ML-r2SCAN predicts that sodium orthoantimonate in C2/c, monoclinic (calculated at 300 K) has a median free path (heat carriers) of 19 nm. ML-r2SCAN+U predicts that CaCo2Si4O12 in I4/mmm (at 300 K) has a median free path (heat carriers) of 22 nm. ML-r2SCAN predicts that K2PbBe2F8 in R-3m, rhombohedral (calculated at 300 K) has a median free path (heat carriers) of 2.2 nm. ML-r2SCAN+rVV10 gives C5NCl5 in Pc, monoclinic (calculated at 300 K) a median free path (heat carriers) of 8 nm. ML-r2SCAN gives V2Co2GaBi in I-42d, tetragonal (calculated at 300 K) a median free path (heat carriers) of 76 nm. ML-r2SCAN gives La2Nd6As3PO6 in P21, monoclinic (calculated at 300 K) a median free path (heat carriers) of 22 nm. ML-r2SCAN gives V2Ru3Ge2 in R3m, rhombohedral (calculated at 300 K) a median free path (heat carriers) of 39 nm. ML-r2SCAN+rVV10 gives SrAl2Te2S2 in Cccm, orthorhombic (calculated at 300 K) a median free path (heat carriers) of 12 nm. ML-r2SCAN+U gives Ba4Mn3O10 in Cmce, orthorhombic (calculated at 300 K) a median free path (heat carriers) of 26 nm. ML-r2SCAN gives K2GaNiAs4O14 in P2, monoclinic (calculated at 300 K) a median free path (heat carriers) of 7 nm. ML-r2SCAN+rVV10 predicts that rubidium indium diselenide in C2/c, monoclinic (calculated at 300 K) has a median free path (heat carriers) of 9 nm. ML-r2SCAN gives SrHgSiS4 in Pnn2, orthorhombic (calculated at 300 K) a median free path (heat carriers) of 17 nm. ML-r2SCAN+U predicts that ordered Sr0.5Ca0.5Co2O4 in R-3m, rhombohedral (calculated at 300 K) has a median free path (heat carriers) of 26 nm. ML-r2SCAN+U gives Ba2NiSi2O7 in C2/c, monoclinic (calculated at 300 K) a median free path (heat carriers) of 30 nm. ML-r2SCAN+rVV10 predicts that Y2CdTe4 in Fd-3m (at 300 K) has a median free path (heat carriers) of 81 nm. ML-r2SCAN gives sodium yttrium oxide in C2/c, monoclinic (calculated at 300 K) a median free path (heat carriers) of 39 nm. ML-r2SCAN gives ordered K1.5Na1.5BO3 in R-3c, rhombohedral (calculated at 300 K) a median free path (heat carriers) of 4 nm. ML-r2SCAN gives Sc2Si4O11 in P21/c, monoclinic (calculated at 300 K) a median free path (heat carriers) of 28 nm. ML-r2SCAN predicts that YNbO4 in C2/m (at 300 K) has a median free path (heat carriers) of 17 nm. ML-r2SCAN predicts that Cu3Zn2O5 in P-4m2, tetragonal (calculated at 300 K) has a median free path (heat carriers) of 59 nm. ML-r2SCAN+U predicts that ordered Al0.125Ga0.875CuRhO4 in P-1, triclinic (calculated at 300 K) has a median free path (heat carriers) of 100 nm. ML-r2SCAN predicts that Eu2F3Br in P-3m1 (at 300 K) has a median free path (heat carriers) of 13 nm. ML-r2SCAN+U predicts that C12H25NO13 in P1 (at 300 K) has a median free path (heat carriers) of 8 nm. ML-r2SCAN+rVV10 gives Nd3LiSiSe7 in P63, hexagonal (calculated at 300 K) a median free path (heat carriers) of 33 nm. ML-r2SCAN gives ScGaHfO5 in P21/m (at 300 K) a median free path (heat carriers) of 77 nm. ML-r2SCAN gives AuBe2InSe4 in I-42m (at 300 K) a median free path (heat carriers) of 10 nm. ML-r2SCAN+rVV10 gives lead squarate in I4/mcm, tetragonal (calculated at 300 K) a median free path (heat carriers) of 8 nm. ML-r2SCAN predicts that Ca2HfO4 in Fddd, orthorhombic (calculated at 300 K) has a median free path (heat carriers) of 30 nm. ML-r2SCAN predicts that CaZnO2 in P3m1, trigonal (calculated at 300 K) has a median free path (heat carriers) of 22 nm. ML-r2SCAN gives full-Heusler Ru2ZrSn (calculated at 300 K) a median free path (heat carriers) of 37 nm. ML-r2SCAN+U predicts that melilite Sr2CoSi2O7 (calculated at 300 K) has a median free path (heat carriers) of 30 nm. ML-r2SCAN gives Y2BeCr5AgS12 in C2/m, monoclinic (calculated at 300 K) a median free path (heat carriers) of 24 nm.